Compound, Space group, System, Method, Ionization energy [eV]
CdSe2O7, P21/c, (001) surface, ML-r2SCAN meta-GGA, 8.58